Estimates, from a fitted model

For each compound: ML-estimated melting temperature [kelvins]; ML-estimated formation energy [eV/at.]
LiHoSe2 1720 -1.91
K2Y2Al6S13 1416 -1.66
Ni26Fe8In9 [P4/mbm] 1273 -0.12
Cs0.38Rb1.62 [Im-3m] 329 -0.01
BrCH3 234 -0.21
Mo(CrO4)2 812 -1.75
EuMg11 904 -0.06
Na6Ga6Ni3H2S14 1007 -0.95
BaFe2Si2O8 [C2/c, No. 15] 1621 -2.67
Cs6Ba3InSe9Br4 1014 -1.61
Ce26Ru8Ge9 1181 -0.63
Al2FeSe4 1433 -0.89
K3EuBr6 [Fm-3m, No. 225] 921 -2.03
Tm26Cd8In9 1370 -0.46
YTm6 1645 -0.08
Gd3KI9Cl 884 -1.70
Mn4As2Cl3 1029 -0.92
LiPCO 706 -0.93
LuCr2 1650 0.02
Rb2SiAs2Se6 754 -0.66
HfLa2 [P21/c, No. 14] 1348 -0.04
Ir3B 1860 -0.18
PdPb3 685 -0.17
As2Cl9Cs3 802 -1.48
LaNb6Co13O30 1739 -2.10
BaNb2 1433 0.17
NdPt4 2200 -0.69
Sc2CBr2 1463 -1.55
Sr2Cd3GeSe7 1214 -1.10
BMg 1540 -0.17
Sm3Ag8Te2Rh5O22 1423 -1.36